# Neural-network predictions for real and hypothetical materials (not simulated directly)

With ML-r2SCAN+U, we obtain for FeNiF$_5$ (space group P$\bar{1}$, triclinic) a shear modulus G of 37.7 GPa.

With ML-PBEsol, we obtain for IrH$_2$Al$_2$Sn (space group P4/mmm, tetragonal) a shear modulus G of 38.8 GPa.

With ML-r2SCAN+rVV10, we obtain for La$_3$Ga$_7$Te$_3$Pd$_9$ (space group C2/m, monoclinic) a shear modulus G of 32.5 GPa.

With ML-r²SCAN, we obtain for Ta$_2$WRh (space group I4mm, tetragonal) a shear modulus G of 88 GPa.

With ML-r2SCAN+D4, we obtain for Ca2MgSi6O15 (space group Cmme) a shear modulus G of 43.5 GPa.

With ML-r²SCAN, we obtain for La$_2$Co$_2$Si$_2$Bi (space group R3m, rhombohedral) a shear modulus G of 37.1 GPa.

Calculations on Cu3BaFe8O16 (space group P1) with ML-r2SCAN+U yield a shear modulus G of 62 GPa.

With ML-r²SCAN, we obtain for V$_6$CrAl$_2$ (space group P$\bar{3}$m1, trigonal) a shear modulus G of 72 GPa.